Estimated by a model fitted to DFT

crystal  space group  system  functional  remark  result
θ-Al2O3  -  interstitial Ru atom [+2]  ML-estimated r2SCAN  -  migration energy 1.11 eV
wurtzite GaN  P63mc  Sb_Ga substitutional defect and one N atom in an interstitial position side by side  estimated HSE06  shallow levels aren't counted  ε(+3/+2) − E_V 0.51 eV
SnO  P4/nmm  N atom at an interstitial site [0], tetragonal  ML-HSE06  -  diffusion barrier 1.39 eV
crystalline InGaZnO4, with Ga and Zn ordered in rows  -  1NN complex of Be at a site normally held by Ga with the Fe-on-Zn substitution  ML-predicted HSE06  shallow levels aren't counted  ε(+1/0) − E_V 0.57 eV
monoclinic HfO2  -  substitutional Li on the Hf site as a nearest neighbour of a single S atom replacing O  ML-HSE06  shallow levels aren't counted  energy of the +5/+3 transition above the valence band top 1.23 eV
hexagonal La2O3  -  P interstitial, q = +1  ML-r2SCAN  -  long-range migration barrier 1.33 eV
SiC  P63mc  I(Si) diffusing via V(Si) carrying total charge -1, 4H  ML-r2SCAN  -  migration enthalpy 4.98 eV
zinc-blende SiGe  -  Ga on Si's site next to Pd on Si's site, an ordered alloy  surrogate HSE06  -  energy released by the reaction Ga_Si(-1) + Pd_Si(-1) → Ga_Si–Pd_Si(-2) -0.21 eV
BN  F-43m  +1 state of Ru_int, zinc-blende  estimated r2SCAN  -  migration barrier 1.85 eV
β-Ga2O3  -  substitutional Ni on the Ga site immediately neighbouring F at an interstitial site  ML-predicted HSE06  shallow levels aren't counted  transition level above valence band (0/-1) 1.79 eV
zinc-blende GaAs  -  one C atom in an interstitial position directly beside one In atom in place of a host Ga atom  ML-predicted HSE06  -  reaction energy gain for In_Ga(0) + C_i(0) → In_Ga–C_i(0) 0.17 eV
diamond-cubic Ge  Fd-3m  Bi on Ge's site next to interstitial Cu  ML-estimated HSE06  shallow levels aren't counted  thermodynamic +2/0 level above the valence band 0.61 eV